Rough figures, taken from calculations and perturbed at random.

Using approximate HSE06 hybrid DFT, we find that the metastable transition level below conduction band (+2/+1) for the (N_O–Al_Sc) defect complex in C-type Sc₂O₃ is 3.06 eV.
For the (Hᵢ–O_F) defect complex in cubic CaF₂, the binding energy (positive if they attract) (O_F(-1) + H_i(+1) → O_F–H_i(0)) at the approximate r2SCAN meta-GGA level of theory is about 3.04 eV.
The approximate r2SCAN meta-GGA number for the upper bound on the migration barrier (in all three dimensions) of interstitial vanadium diffusion in corundum Al₂O₃ (No. 167, q=+2, unpaired electrons: 3) is 3.6 eV.
The approximate r2SCAN meta-GGA value of the upper bound on the migration barrier (in all three dimensions) for interstitial gold diffusion in 4H-SiC (No. 186, q=+1) is 1.7 eV.
With the approximate r2SCAN meta-GGA functional, the unrelaxed work of separation for a LuRu gate on ZrO₂ (remark: a learned potential made the glass) works out to 4.32 J/m².
For the junction between PbHfₓSn₁₋ₓO₃ (x = 0.75) and LaScₓLu₁₋ₓO₃ (x = 0.5), coherently strained to (001)-oriented PbHf₀.₇₅Sn₀.₂₅O₃, approximate dielectric-dependent hybrid + SOC gives the hole barrier from the first layer into the second as about 0.51 eV.
The electron barrier from the first layer into the second for the junction between InₓGa₁₋ₓP (x = 0.6875) and InₓGa₁₋ₓP (x = 0.125), coherently strained to (001)-oriented GaAs₀.₅P₀.₅, according to approximate HSE06 + SOC, is about 0.29 eV.
For the binding energy (positive if they attract) (between neutral defects) of the (Ta_Hf–S_O) defect complex in monoclinic HfO₂ (remark: a level of S_O–Ta_Hf may be missing), approximate HSE06 hybrid DFT yields 0.33 eV.
